Estimates, from a fitted model

# ML-estimated formation energy [eV/at.]
Mn13Sb4 is -0.09
PrGa₃ (#221) is -0.61
Gd5Pt3 is -1.0
Ag₃As is 0.03
HoBrO is -3.3
YW₅ (#11) is 0.06
NiIr₃ is 0.00
Sn0.99B0.01 is -0.03
SiW₃ (#140) is -0.13
CdOsCl₆ is -0.8
Fe₄O is -0.40
LaGe₂ (#63) is -0.72
TbRhS₃ (#62) is -1.4
Li₃Sb₇ (#19) is -0.29
O₇Ru₂Dy₂ is -2.5
InCl₃ is -1.4
LiPCl₆ is -1.1
Ta₂Co₃O₈ is -2.2
TiH₄ is -0.17
CdTe₃S₁₀ (#2) is -0.09
RbH₂NO₃ is -0.9
CaNi is -0.10
BaGa is -0.44
Ca3Y6Nb2C3O23 is -3.2